{"compound": "AsAuCsFr", "space_group": "Pmn21", "method": "ML-r²SCAN", "electronic permittivity by r2SCAN": 6.6}
{"compound": "Hg2MgS4Zn", "space_group": "I-42m", "method": "ML-HSE06 with spin-orbit coupling where it matters, averaged at 300 K, over all directions", "mean hole mass in HSE06 [mₑ]": 0.9}
{"compound": "Pt3Sn(111) on TiO2-ended BaTiO3(001) (cubic perovskite structure)", "method": "ML-r2SCAN+rVV10 with HSE06 band edges", "electron barrier [eV]": 0.4}
{"compound": "Mo12S11Sc2Se8Th2", "space_group": "C2/c", "method": "ML-HSE", "predicted band gap [eV]": 1.6}
{"compound": "GaAl2", "space_group": "Pnma", "method": "ML-r²SCAN", "formation energy [eV/atom]": 0.1}
{"compound": "K5Ce3CuF16", "space_group": "C2", "system": "at 300 K", "method": "ML-r2SCAN+U", "isotopically pure lattice thermal conductivity [W/(m K)]": 0.9}
{"compound": "orthorhombic PtSi(011) deposited on trigonal La2O3(0001)", "method": "ML-r2SCAN+rVV10", "remark": "this method failed a lab check", "work of separation [J/m²]": 1.5}
{"compound": "a-Al0.65B0.21Si0.14O1.57", "method": "ML-r2SCAN+rVV10", "remark": "a learned potential made the glass", "Young's modulus [GPa]": 113}
{"compound": "InO4RbSi", "space_group": "P31c", "method": "ML-r²SCAN", "electronic permittivity": 2.6}
{"compound": "AuCu", "space_group": "Pm-3m", "system": "paired Cu-on-Au and Au-on-Cu antisites, charge: 0", "method": "ML-r²SCAN", "energy to exchange two nearby atoms [eV]": 0.3}
{"compound": "amorphous Ge3Se43Te54", "method": "ML-r2SCAN with HSE06's shift", "remark": "a learned potential made the glass; this method failed a lab check", "predicted Tauc gap [eV]": 0.7}
{"compound": "Pb7GdPd8SeCl47", "space_group": "P1", "method": "ML-HSE", "predicted band gap [eV]": 2.1}